# Estimates from a network trained on simulations for possibly hypothetical materials (not simulated directly)

According to ML-r²SCAN, a dilute Si impurity in La [P63/mmc, no. 194] has an enthalpy of solution from the pure element of -1.04 eV. According to ML-r²SCAN, the chromium arsenide Cr7As [P-6m2, no. 187] has a compression modulus of 87 GPa. At the ML-r2SCAN+U level, LiCaPuO5 [C2/c] shows an effective mass (holes) of 3.3 m_e. According to ML-r²SCAN, the (21-31) face of Mn-Co-Sn compound MnCo3Sn4 [R3, no. 146] has a surface energy of 0.91 J m⁻². According to ML-r²SCAN, the Ba-Y-Ni-Pd compound Ba6YNi15Pd2 [C2/m, no. 12] has a modulus of rigidity (G) of 23.6 GPa. According to ML-r2SCAN+rVV10 with HSE06 band edges, a palladium(001)/calcium stannate (001) stack has an electron injection barrier of 1.25 eV. According to ML-RPBE, the (111) face of Ti-Tc-Rh compound Ti2TcRh [Fm-3m, no. 225] has a H adsorption energy (RPBE) of -0.76 eV. At the ML-r²SCAN level, non-crystalline Si0.92Sr0.08O1.19N0.49 (remark: a learned potential made the glass) shows an estimated gap with tail states of 3.54 eV. According to ML-r2SCAN+rVV10 with HSE06 band edges, a HfRu(110) contact on Y6WO12(10-11) (remark: this method failed a lab check) has an electron injection barrier of 0.46 eV. According to ML-r2SCAN+D4, Ga2Co5Ni3B3 [P2221] has an E_f of -0.22 eV per atom. According to ML-DD-RSH-CAM, Mg_Sr in Rb2Sr11ZrTe9Se5 [C2/m, no. 12] (remark: further charges may be stable) has a trap level Et − Ev (0/−) of 2.60 eV. According to ML-HSE06, C14H14O3S [P-1] has an estimated E_gap of 4.08 eV. According to ML-r²SCAN, the magnesium palladium oxide MgPd6O8 [Fm-3m, no. 225] has an E_f of -0.83 eV per atom. At the ML-r²SCAN level, NbHf on amorphous HfSiO4 (remark: a learned potential made the glass; this method failed a lab check) shows a WF_eff of 3.98 eV. At the ML-r2SCAN+rVV10 level, the palladium platinum sulfide PdPtS2 [R3m, no. 160] shows a compression modulus of 123 GPa. According to ML-r²SCAN, a dilute Ni impurity in Ta [Im-3m, no. 229] has an enthalpy of solution from the pure element of 0.19 eV. At the ML-r2SCAN with HSE06 band edges level, Ti3Ga/diamond(111) (remark: this method failed a lab check) shows an electron injection barrier of 3.91 eV. At the ML-r²SCAN level, the Pd-Sn compound Pd5Sn4 [P63/mcm, no. 193] (remark: without LO-TO splitting) shows a highest Γ-point phonon frequency of 204 cm-1. According to ML-r2SCAN+rVV10, Zr(0001) on Pd-ended PdCoO2(0001) (delafossite structure) (remark: this method failed a lab check) has a work of separation W_sep of 6.05 J m⁻². According to ML-r²SCAN, ScB2 [P6/mmm] has an intrinsic resistivity at 300 K of 8.3 μΩ·cm. At the ML-r²SCAN level, a-SiO2/(Al,Ta)Ox/a-HfO2 (interlayer with Al:Ta = 50:50 and 3.6×10¹⁴ cations cm⁻²) (remark: a learned potential made the glass; this method failed a lab check; the HfO2 is largely crystalline) shows a shift in threshold voltage of 0.065 V. According to ML-r²SCAN, the (061) face of Hf-Zn-Mg compound Hf2Zn2Mg [Cmmm, no. 65] has a surface energy of 1.64 J m⁻². According to ML-r²SCAN, the (0001) face of zinc tin oxide ZnSn3O7 [R-3, no. 148] has an ionization potential (IP) of 7.77 eV. According to ML-r²SCAN, amorphous La47K29P24 oxide (remark: a learned potential made the glass) has a dielectric constant κ (static) of 14.7. According to ML-r²SCAN, a dilute W impurity in fcc Co has an enthalpy of solution from the pure element of 0.47 eV. According to ML-r²SCAN, the Li-Ni-Sn compound LiNiSn [Pnma, no. 62] has a free-carrier plasma frequency of 4.61 eV. According to ML-r2SCAN+rVV10, amorphous Sn62Zr31In7 oxide (remark: a learned potential made the glass) has a material density of 6.22 g/cm^3. At the ML-r2SCAN+rVV10 level, SrSn2S3 [Immm] shows a compression modulus of 56 GPa. At the ML model of a dielectric-dependent hybrid + SOC level, the lanthanum indate–sodium antimonate heterointerface on a (001) BaTiO3 substrate (remark: this method failed a lab check) shows a band offset CBM(NaSbO3) − CBM(LaInO3) of -2.92 eV. At the ML-r²SCAN level, HfRh on InGaP2(001) shows an energy per unit interface area of 0.14 J m⁻². According to ML-r2SCAN+rVV10 and HSE06, the barium copper sulfide Ba5Cu2S6 [Pbam, no. 55] has an εs of 12.3. According to ML-r²SCAN, Ir and Nb on each other's sites in NbIr3 [Pm-3m] (charge: 0) has a formation energy of a close antisite pair of 3.78 eV.